Estimates, from a fitted model

Columns: ML-estimated band gap [eV]; ML-estimated Debye temperature [K]
Li₆Ni₂Si₃Ga₆Te₂₀ | 0.90 182
Ag₅Cr₂Al₁₅Te₂₄S₄ | 1.28 194
K6Na4Tl3Ga9Se20 | 2.31 181
SmB₀.₉₅Bi₀.₀₅Sb₂O₈ | 3.41 409
In₁.₆As₀.₄Te₂S | 1.17 171
Ba₃Cs₂Se₀.₈S₃.₂ | 3.41 177
NiGa2Se4 | 1.17 215
Cr₀.₉₈Sb₀.₀₂Br₃ | 1.57 174
FeAgCs₂Cl₆ | 1.91 176
CsGeS₂ | 3.17 154
InBi₀.₀₅Sb₁.₉₅S₄Cl | 1.78 209
HoLa₄SbS₉ | 1.99 275
PbTlBr₃ | 2.84 109
NaOs₀.₉₉Re₀.₀₁O₃ | 0.05 461
Zn₀.₉₅Hg₀.₀₅Se | 2.28 263
BiI0.6Br0.4 | 0.15 105
ScTlCs₂I₆ | 2.58 107
Mn₀.₁Al₀.₉N | 5.06 830
Sn₀.₉₇Si₀.₀₃S₂ | 2.20 227
Ba₀.₁Sr₁.₉ZnWO₆ | 3.65 365
RbLa₀.₁Ce₀.₉Se₂ | 2.32 194
GaRb₆As₃S₁₄ | 2.40 181
Na₀.₀₈Li₀.₉₂BiS₂ | 0.67 231
In₀.₄Al₀.₆Sb | 1.27 252
KCaAs | 1.27 250
PbBaSO | 2.33 178
C2/c Cu₃NaGe₂O₆ | 2.60 362
Cu4Te2I3 | 1.42 158
K2PdSe8 | 1.50 163
Pnma CsPb0.82Sn0.18I3 | 1.56 109
HgAgAsS₄ | 2.00 177
Ni₀.₇₅Mg₀.₂₅O | 3.85 656